Rough figures, taken from calculations and perturbed at random.

Estimated Φ_Bn shift for the Se_Si defect at film site 4 of Si/a-Ti0.50Si0.50 interface sample 6 (coordination environment: 6 Ti, 1 Si) (approximate HSE06+SOC): 0.02 eV.
Here the valence band offset of the bottom layer with respect to the top layer for WTeS/MoSe2 bilayer (remark: this method failed a lab check: barrier for holes) is given by approximate r2SCAN+rVV10 with HSE06 band edges as 0.18 eV.
In approximate DFT-r2SCAN, the migration energy (E_m) for three-dimensional transport associated with interstitial P (P_{i}) diffusion in gallium monoarsenide (GaAs) (No. 216, zinc-blende, charge state +1) is about 0.63 eV.
The approximate HSE06 (Ansatz, unrelaxed) value of the segregation energy relative to the bulk for the phosphorus dopant replacing silicon at site 1 of atomic plane 4 (coordinated by 4 Si) at the interface between silicon and amorphous Co0.50Si0.50, sample 2 is -0.9 eV.
In the case of Zr incorporated on the In sublattice complexed with N incorporated on the O sublattice in bixbyite indium sesquioxide (No. 206), the lowest obtained energy ΔE_min at 4.31 Å defect spacing and charge 0, measured from the closest-pair configuration from approximate DFT-r2SCAN is about 0.20 eV.
Approximate DFT-HSE06 association energy for (C_{O}–Hf_{Al})′′′ formed from C_{O}′′ + Hf_{Al}′ (positive = bound) for Hf incorporated on the Al sublattice complexed with C incorporated on the O sublattice in α-aluminium oxide (remark: C_O–Hf_Al(-3) has rearranged away from the named sites; the host may rearrange around C_O–Hf_Al(-3)): about 0.4 eV.
In the case of diffusion of Ir-site Si via Ir vacancies in iridium (Ir) (No. 225, fcc), the maximum E_saddle among steps that move the dopant from approximate DFT-r2SCAN is about 0.22 eV.
We consider the InAs0.125P0.875/In0.625Ga0.375As heterojunction on a (110) In0.625Ga0.375As substrate, for which the approximate HSE06+SOC conduction band offset of the second layer with respect to the first layer is -0.27 eV.
In the case of Ca migration by the interstitial mechanism in HfO2 (Pca21, polar orthorhombic, charge +2) (remark: r2SCAN's barrier changed by +0.47 eV from the smaller supercell to the larger, so it may not be converged in the cell's size), the migration barrier height along [0 0 1] from approximate DFT-HSE06 is 2.0 eV.
In approximate r2SCAN+rVV10 with HSE06 band edges, the n-type Schottky barrier height associated with ScPt3(100)/ZnGa2O4(100) (remark: this method failed a lab check: a barrier's change between two metals on one substrate) is about 1.7 eV.
Using approximate DFT-HSE06, we find that the association energy for neutral defects (positive = bound) for Zn incorporated on the In sublattice complexed with Sn incorporated on the In sublattice in bixbyite indium sesquioxide (No. 206) is about 2.10 eV.
Density functional theory with approximate PBE0 puts the transition level ε(+/0) measured from the VBM for Zr on Si's site next to interstitial O in alpha-quartz SiO2 (P3221) at about 2.0 eV.
Entry for the Nb2C(100)/ThP(100) interface: approximate r2SCAN+rVV10 work of separation = 1.91 J m-2.
